* Mg5Dy8Zn4O21 in I4/m, No. 87: ML-DFT (r2SCAN) effective mass (holes) 1.62 m0
* Sr3PbV4O14 in P-1: ML-DFT (r2SCAN) effective mass (holes) 8.1 m0
* LiPr(SeO4)2 in P-1, No. 2: ML-DFT (r2SCAN) effective mass (holes) 6.2 m0
* CsAg2I3 in Immm, No. 71: ML-r2SCAN+rVV10 effective mass (holes) 0.86 m0
* RbTlB2Cl8 in R-3, No. 148: ML-r2SCAN+rVV10 effective mass (holes) 5.8 m0
* MgPo in F-43m: ML-r2SCAN, averaged at 300 K, over all directions average effective mass of holes 0.84 m0
* Li2MoBr6 in R-3, No. 148: ML-r2SCAN+U effective mass (holes) 2.12 m0
* BaAg2GeSe4 in I222: ML-r2SCAN+rVV10 effective mass (holes) 0.36 m0
* Si5H18C10O6 in P2/m, No. 10: ML-r2SCAN+rVV10 effective mass (holes) 4.2 m0
* tellurium disulfide (TeS2) in Pcca, No. 54: ML-r2SCAN+rVV10 effective mass (holes) 0.74 m0
* Ga19Sb15As2P2 in R-3c, No. 167: ML-r2SCAN+rVV10 effective mass (holes) 0.292 m0
* In3Fe5O12 in P3m1, No. 156: ML-r2SCAN+U effective mass (holes) 3.3 m0
* C22H13ClO2 in P-1, No. 2: ML-r2SCAN+rVV10 effective mass (holes) 8.2 m0
* C15H17IO3 in P2_1, No. 4: ML-r2SCAN+rVV10 effective mass (holes) 9.4 m0
* YAsSe in Pnma, No. 62: ML-r2SCAN, averaged at 300 K average effective mass of holes 0.42 m0
* GaSi3C3N in R3m, No. 160: ML-DFT (r2SCAN) effective mass (holes) 0.80 m0
* K3(HSeO4)(SeO4) in P2_1/c, No. 14: ML-DFT (r2SCAN) effective mass (holes) 20.9 m0
* TmCuB5O10 in Ibam, No. 72: ML-DFT (r2SCAN) effective mass (holes) 9.9 m0
* CsCN3O6 in P2_1/c, No. 14: ML-DFT (r2SCAN) effective mass (holes) 24.7 m0
* SrZr(BO3)2 in P6_3/m, No. 176: ML-DFT (r2SCAN) effective mass (holes) 2.44 m0
* NaTl3Ce2Se6 in C2/m, No. 12: ML-r2SCAN+rVV10 effective mass (holes) 0.89 m0
* BaMg3SnN4 in C2/m: ML-DFT (r2SCAN) effective mass (holes) 1.72 m0
* BaGe13H6SN4O5 in Cmcm, No. 63: ML-r2SCAN+rVV10 effective mass (holes) 1.07 m0
* K2HgSe2 in Ibam, No. 72: ML-r2SCAN+rVV10 effective mass (holes) 1.98 m0
* ZnNbAsO6 in P-31c, No. 163: ML-DFT (r2SCAN) effective mass (holes) 2.55 m0
* BaSr3Pd2F12 in Fdd2, No. 43: ML-DFT (r2SCAN) effective mass (holes) 31.5 m0
* YCrF6 in R-3, No. 148: ML-DFT (r2SCAN) effective mass (holes) 22.1 m0
* Rb2NaGaAs2 in Ibam, No. 72: ML-r2SCAN+rVV10 effective mass (holes) 1.28 m0
* Na2SrCeBr8 in P2/m, No. 10: ML-r2SCAN+rVV10 effective mass (holes) 3.8 m0
* H25C30Br3N10Cl2O10 in Cm, No. 8: ML-r2SCAN+rVV10 effective mass (holes) 9.9 m0
* Na2GeS6O21 in P-3, No. 147: ML-DFT (r2SCAN) effective mass (holes) 19.3 m0
* Ba2CoTiO6 in C2/m, No. 12: ML-r2SCAN+U effective mass (holes) 3.7 m0